ML estimates

At the ML-r2SCAN+rVV10 level, tetragonal CaFBr (space group P4/nmm) shows a highest long-wavelength LO phonon frequency ω_LO of 430 cm-1.